Machine-learning estimates, not calculations

surrogate r2SCAN+rVV10 run on cubic DyH₂(110) on a cubic HfRu(110) substrate finished: work of separation = 2.24 J/m²
surrogate r2SCAN+rVV10 run on scheelite-type CaZnF₄(101) on a tetragonal ZrO₂(001) substrate finished: work of separation = 1.33 J/m²
surrogate r2SCAN+rVV10 run on tetragonal K₂PdCl₄(100) on a chalcopyrite CaGeN₂(110) substrate finished: work of separation = 0.4 J/m²
surrogate r2SCAN+rVV10 run on RuAl(110)/MoO₂(010) (remark: this method has passed no lab check, and failed one on pairs that react) finished: work of separation = 2.58 J/m²